Formula, Space group, System, Theory, Median heat-carrier MFP [nm]
TiVO₄(OH), P-1, at 300 K, ML-r²SCAN+U, 14.6